Surrogate-model predictions for possibly hypothetical materials (not first-principles results).

When Pu3Mg2BeN6 (C2) is calculated with ML-DFT (r2SCAN), the effective mass of holes is 2.8 m0.